Predictions of a model fitted to DFT for known or invented materials

formula  functional  grain boundary segregation free energy [eV]
Ni alloyed with Rh (T = 650 K)  ML-r2SCAN  -0.25
Y in an hcp Co matrix (T = 800 K)  ML-r2SCAN  -1.35
Pt alloyed with Al (T = 700 K)  ML-r2SCAN  0.00
O in Au at 900 K  ML-r2SCAN  -0.34
Co alloyed with V (T = 850 K)  ML-r2SCAN  -0.18
Fe in hcp Co at 600 K  ML-r2SCAN  -0.13
Co alloyed with Cr (T = 450 K)  ML-r2SCAN  -0.21
Cu alloyed with Fe (T = 600 K)  ML-r2SCAN  -0.15
H in Cu at 800 K  ML-r2SCAN  -0.20
H in Co at 600 K  ML-r2SCAN  -0.22
Ru alloyed with Pb (T = 650 K)  ML-r2SCAN  -1.01
Nb in Pd at 500 K  ML-r2SCAN  -0.10
Ti alloyed with Ru (T = 600 K)  ML-r2SCAN  -0.54
Rh alloyed with Zr (T = 650 K)  ML-r2SCAN  -0.55
Ni in Ti at 750 K  ML-r2SCAN  -0.63
Ru alloyed with In (T = 900 K)  ML-r2SCAN  -0.72
W alloyed with O (T = 650 K)  ML-r2SCAN  -3.15
S in Ni at 900 K  ML-r2SCAN  -1.19
Cu alloyed with Ba (T = 700 K)  ML-r2SCAN  -2.29
Cu alloyed with Se (T = 500 K)  ML-r2SCAN  -0.83
Cu alloyed with Ga (T = 500 K)  ML-r2SCAN  -0.23
Au in Cu at 400 K  ML-r2SCAN  -0.34
Al alloyed with Na (T = 900 K)  ML-r2SCAN  -0.76